Compound	Symmetry	Case	Theory	Isotopically pure κ_ph [W/m-K]
Sr2AlO3F	P4/nmm	at 300 K	ML-r2SCAN meta-GGA	6.9